In0.3125Al0.3125Ga0.375As0.3125Sb0.6875/indium arsenide heterojunction on a (001) InAs substrate
functional: ML-HSE06 + SOC
remark: this method failed a lab check
barrier height for holes going from In0.3125Al0.3125Ga0.375As0.3125Sb0.6875 to InAs: 0.4 eV

GaSb0.25As0.75/GaP0.0625As0.9375 heterojunction on a (001) AlP0.3125Sb0.6875 substrate
functional: ML-HSE06 + SOC
remark: this method failed a lab check
barrier height for holes going from GaAs0.75Sb0.25 to GaAs0.9375P0.0625: 0.1 eV

Ga0.4375Al0.5625As/Ga0.375Al0.625As heterojunction on a (110) GaAs substrate
functional: ML-HSE06 + SOC
remark: this method failed a lab check
barrier height for holes going from Al0.5625Ga0.4375As to Al0.625Ga0.375As: 0.0 eV

Zn0.375Cd0.625S0.6875Te0.3125/Zn0.0625Cd0.3125Mg0.625Se heterojunction on a (110) CdS0.5625Se0.4375 substrate
functional: ML-HSE06 + SOC
remark: this method failed a lab check
barrier height for holes going from Zn0.375Cd0.625S0.6875Te0.3125 to Zn0.0625Cd0.3125Mg0.625Se: 0.8 eV

Hg0.6875Cd0.3125S0.8125Se0.1875/InAs0.875Sb0.125 on Zn0.625Cd0.375Se(001)
functional: ML-HSE06 + SOC
remark: this method failed a lab check
barrier height for holes going from Hg0.6875Cd0.3125S0.8125Se0.1875 to InAs0.875Sb0.125: -0.9 eV

In0.625Al0.375As0.375P0.625/Al0.375Ga0.625As0.9375P0.0625 heterojunction on a (110) InP substrate
functional: ML-HSE06 + SOC
remark: this method failed a lab check
barrier height for holes going from In0.625Al0.375As0.375P0.625 to Al0.375Ga0.625As0.9375P0.0625: -0.3 eV

In0.25Ga0.75As/In0.5625Al0.4375P on InP(001)
functional: ML-HSE06 + SOC
remark: this method failed a lab check
barrier height for holes going from In0.25Ga0.75As to In0.5625Al0.4375P: 0.6 eV

In0.75Al0.25P0.9375Sb0.0625/Hg0.4375Cd0.5625S on InAs0.5625P0.4375(001)
functional: ML-HSE06 + SOC
remark: this method failed a lab check
barrier height for holes going from In0.75Al0.25P0.9375Sb0.0625 to Hg0.4375Cd0.5625S: 0.6 eV

gallium antimonide/Al0.9375In0.0625As heterojunction on a (001) AlAs0.625P0.375 substrate
functional: ML-HSE06 + SOC
remark: this method failed a lab check
barrier height for holes going from GaSb to In0.0625Al0.9375As: 1.7 eV

InAs0.25P0.75/CdS0.9375Te0.0625 on In0.875Ga0.125As(001)
functional: ML-HSE06 + SOC
remark: this method failed a lab check
barrier height for holes going from InAs0.25P0.75 to CdS0.9375Te0.0625: 0.7 eV

AlAs0.875Sb0.125/Al0.1875Ga0.8125As0.875P0.125 on GaP(001)
functional: ML-HSE06 + SOC
remark: this method failed a lab check
barrier height for holes going from AlAs0.875Sb0.125 to Al0.1875Ga0.8125As0.875P0.125: -0.1 eV

GaSb0.75As0.25/Ga0.625Al0.375Sb heterojunction on a (110) GaAs0.5P0.5 substrate
functional: ML-HSE06 + SOC
remark: this method failed a lab check
barrier height for holes going from GaAs0.25Sb0.75 to Al0.375Ga0.625Sb: 0.0 eV